Predictions of a model fitted to DFT for materials that may not exist (not simulated directly):

When monolayer Sb2Te3 on Ag(100) is calculated with ML-r²SCAN+rVV10 with HSE06 band edges (remark: this method failed a lab check), the n-type SBH is -0.30 eV.